Estimates, from a fitted model

Columns: ML-estimated Debye temperature [kelvins]; ML-estimated heat of formation [eV/atom]; ML-estimated atomic volume [Å³/atom]; ML-estimated melting temperature [kelvin]
SrAl0.21GeGa0.79 | 270 -0.55 24.9 1300
TaSiNi2 | 290 -0.54 12.56 1800
Cu3H9Ge4N7 (P21/c) | 380 -0.11 11.27 720
LaPt0.95Ge3.05 (P4/nmm) | 290 -0.79 20.1 1500
AgRbSb2 | 150 -0.25 33.4 800
W5SiMo2 | 350 -0.10 15.16 2600
Ru4GdP4 | 390 -0.8 15.15 1800
Pt4BaP12 (Im-3) | 360 -0.69 17.46 1600
AgRh2Se3.63O0.37 | 170 -0.41 19.17 1200
DyZnCr | 270 -0.19 19.58 1400
Na2KAs | 270 -0.53 26.2 950
Co4Re2Te8 | 180 -0.14 21.9 1100
MgCuSm (F-43m) | 230 -0.20 22.4 980
K0.285Cs0.665Ni1.86Se2 | 170 -0.64 23.1 1200
V2ZrP20 | 450 -0.32 17.54 1200
NaSi2As2 | 290 -0.33 22.9 1100
TiPtBi | 220 -0.55 20.7 1400
Y6LaAs4S4 | 310 -2.0 24.3 2000
Ir0.9Re0.1 | 410 -0.07 14.17 2700
SnMgAs2 | 270 -0.37 27.1 1100
TiTaHf | 170 -0.04 19.43 2000
Hg2SnBaSe4 | 150 -0.8 29.4 980
SiSbPt5 | 220 -0.50 15.81 1500
Nb7B3 (P63mc) | 550 -0.49 14.03 2600
AlSn2Ho5 | 240 -0.69 26.7 1800
CoC6 (P6/mmm) | 770 0.29 8.59 1700
Co2SrN2 | 360 -0.47 13.94 1500
Zr2Ni0.57Fe0.43 (I4/mcm) | 230 -0.30 18.75 1300
Ba0.6885Sr0.1615As12Ir4 | 300 -0.53 19.08 1600
Sr2Mn2CuAs2S2 | 260 -1.1 21.0 1500
YbPSe4 | 180 -0.9 26.1 1100
RhAl3La | 340 -0.78 19.26 1600